- GaP0.25As0.75/Ga0.4375Al0.5625As heterostructure (substrate: GaAs(001)): ML-HSE06 + spin-orbit coupling (remark: this method failed a lab check) electron barrier from the first layer into the second 0.19 eV
- ZnTe/GaP0.125Sb0.875 on GaSb(001): ML-HSE06 + spin-orbit coupling (remark: this method failed a lab check) electron barrier from the first layer into the second -0.73 eV
- Hg0.0625Zn0.9375Se0.5Te0.5/Al0.3125In0.6875As heterostructure (substrate: InP(001)): ML-HSE06 + spin-orbit coupling (remark: this method failed a lab check) electron barrier from the first layer into the second -0.54 eV
- Cd0.5Hg0.5S/InP heterostructure (substrate: GaSb(001)): ML-HSE06 + spin-orbit coupling (remark: this method failed a lab check) electron barrier from the first layer into the second 0.54 eV
- In0.0625Ga0.9375P0.3125Sb0.6875/InP heterostructure (substrate: InP(001)): ML-HSE06 + spin-orbit coupling (remark: this method failed a lab check) electron barrier from the first layer into the second -0.35 eV
- GaAs0.8125P0.1875/In0.8125Ga0.1875P on GaAs(001): ML-HSE06 + spin-orbit coupling (remark: this method failed a lab check) electron barrier from the first layer into the second -0.19 eV
- In0.75Ga0.25As0.4375P0.5625/InP heterostructure (substrate: GaAs0.75Sb0.25(001)): ML-HSE06 + spin-orbit coupling (remark: this method failed a lab check) electron barrier from the first layer into the second 0.12 eV
- In0.6875Al0.25Ga0.0625As/Mg0.6875Zn0.3125Te heterostructure (substrate: InP(001)): ML-HSE06 + spin-orbit coupling (remark: this method failed a lab check) electron barrier from the first layer into the second 1.11 eV
- Ge0.28125Si0.71875/Ge0.75Si0.25 heterostructure (substrate: GaAs(110)): ML-HSE06 + spin-orbit coupling (remark: this method failed a lab check) electron barrier from the first layer into the second 0.28 eV
- GaSb0.9375As0.0625/Al0.375In0.625As heterostructure (substrate: InP(001)): ML-HSE06 + spin-orbit coupling (remark: this method failed a lab check) electron barrier from the first layer into the second -0.50 eV
- In0.8125Ga0.1875As0.875P0.125/Ga0.5In0.5P heterostructure (substrate: GaAs(001)): ML-HSE06 + spin-orbit coupling (remark: this method failed a lab check) electron barrier from the first layer into the second 0.67 eV
- GaP/In0.8125Ga0.1875As0.9375P0.0625 heterostructure (substrate: AlAs0.3125P0.6875(001)): ML-HSE06 + spin-orbit coupling (remark: this method failed a lab check) electron barrier from the first layer into the second -0.62 eV
- ZnTe0.6875Se0.3125/In0.625Ga0.375As0.5P0.5 heterostructure (substrate: InP(001)): ML-HSE06 + spin-orbit coupling (remark: this method failed a lab check) electron barrier from the first layer into the second -0.86 eV
- In0.3125Ga0.6875As0.25Sb0.75/InAs0.375P0.5Sb0.125 heterostructure (substrate: GaSb(001)): ML-HSE06 + spin-orbit coupling (remark: this method failed a lab check) electron barrier from the first layer into the second -0.29 eV
- In0.8125Ga0.1875As/GaP0.5625Sb0.4375 on GaAs(001): ML-HSE06 + spin-orbit coupling (remark: this method failed a lab check) electron barrier from the first layer into the second 0.91 eV
- Ga0.375In0.625As/In0.875Al0.125As0.9375P0.0625 heterostructure (substrate: GaSb(001)): ML-HSE06 + spin-orbit coupling (remark: this method failed a lab check) electron barrier from the first layer into the second 0.16 eV
- Cd0.25Zn0.75O/In0.0625Al0.0625Ga0.875N on GaN(10−10): ML-HSE06 + spin-orbit coupling (remark: this method failed a lab check) electron barrier from the first layer into the second 0.75 eV
- ZnTe0.8125S0.1875/Al0.1875In0.8125As heterostructure (substrate: InAs(110)): ML-HSE06 + spin-orbit coupling (remark: this method failed a lab check) electron barrier from the first layer into the second -0.95 eV
- Mg0.1875Zn0.8125O/In0.3125Al0.4375Ga0.25N on ZnO(0001): ML-HSE06 + spin-orbit coupling (remark: this method failed a lab check) electron barrier from the first layer into the second -0.28 eV
- GaSb0.5625As0.4375/InP heterostructure (substrate: InP(110)): ML-HSE06 + spin-orbit coupling (remark: this method failed a lab check) electron barrier from the first layer into the second -0.20 eV
- Al0.8125In0.1875P/AlSb0.25P0.75 heterostructure (substrate: In0.125Ga0.875As(001)): ML-HSE06 + spin-orbit coupling (remark: this method failed a lab check) electron barrier from the first layer into the second 0.04 eV
- In0.3125Ga0.6875As0.375Sb0.625/Ga0.1875In0.8125As heterostructure (substrate: InAs(001)): ML-HSE06 + spin-orbit coupling (remark: this method failed a lab check) electron barrier from the first layer into the second -0.44 eV
- In0.25Ga0.75As/In0.3125Al0.6875As on InP(110): ML-HSE06 + spin-orbit coupling (remark: this method failed a lab check) electron barrier from the first layer into the second 0.75 eV
- GaSb/In0.125Al0.75Ga0.125As0.1875Sb0.8125 on GaSb(110): ML-HSE06 + spin-orbit coupling (remark: this method failed a lab check) electron barrier from the first layer into the second 0.42 eV
- In0.125Al0.75Ga0.125Sb/Ga0.8125Al0.1875Sb heterostructure (substrate: Al0.5625Ga0.4375Sb(001)): ML-HSE06 + spin-orbit coupling (remark: this method failed a lab check) electron barrier from the first layer into the second -0.38 eV
- In0.1875Ga0.8125As0.0625P0.9375/In0.75Ga0.25P on GaAs(001): ML-HSE06 + spin-orbit coupling (remark: this method failed a lab check) electron barrier from the first layer into the second -0.28 eV
- In0.5625Al0.4375As0.0625P0.9375/MgSe0.25Te0.75 on AlAs0.8125Sb0.1875(001): ML-HSE06 + spin-orbit coupling (remark: this method failed a lab check) electron barrier from the first layer into the second 0.24 eV
- InP0.875As0.125/Ga0.875In0.125Sb heterostructure (substrate: InP(001)): ML-HSE06 + spin-orbit coupling (remark: this method failed a lab check) electron barrier from the first layer into the second 0.51 eV
- Sn0.0625Ge0.9375/In0.3125Al0.6875As0.6875P0.3125 heterostructure (substrate: Si0.75Ge0.25(001)): ML-HSE06 + spin-orbit coupling (remark: this method failed a lab check) electron barrier from the first layer into the second -0.05 eV
- Si0.875Sn0.125/Si0.34375Ge0.625Sn0.03125 on GaAs(110): ML-HSE06 + spin-orbit coupling (remark: this method failed a lab check) electron barrier from the first layer into the second 0.26 eV
- CdTe0.6875Se0.3125/Hg0.5Mg0.5S0.25Te0.75 heterostructure (substrate: Hg0.0625Cd0.9375Te(001)): ML-HSE06 + spin-orbit coupling (remark: this method failed a lab check) electron barrier from the first layer into the second -0.09 eV
- Ga0.25In0.75As/In0.0625Al0.1875Ga0.75As0.375P0.0625Sb0.5625 heterostructure (substrate: InAs(001)): ML-HSE06 + spin-orbit coupling (remark: this method failed a lab check) electron barrier from the first layer into the second 0.67 eV